Formula, Space group, Theory, Average sound velocity [km/s]
Ba2Zn4Bi3Cr, P-4m2, ML-r²SCAN, 1.94
hexagonal SrLaIn4, No. 191, ML-r²SCAN, 2.32
tetragonal Hf4PtAl, No. 97, ML-r²SCAN, 1.59
monoclinic HgTi2Se6, No. 12, ML-r2SCAN+rVV10, 1.74
tetragonal SnPd9Al2, No. 123, ML-r²SCAN, 2.48
Pb4(CO3)Br6·H2O, P21/m, ML-r2SCAN+rVV10, 1.47
LuCdNiAs3, R-3, ML-r²SCAN, 2.18
orthorhombic ScZrPd2Ga4, No. 38, ML-r²SCAN, 3.24
tetragonal La2NiAgC, No. 123, ML-r²SCAN, 2.45
orthorhombic Ti2AuIr, No. 65, ML-r²SCAN, 2.78
Y3Pd4S2, C2/m, ML-r²SCAN, 2.42
rhombohedral BaMgPdZn, No. 160, ML-r²SCAN, 1.90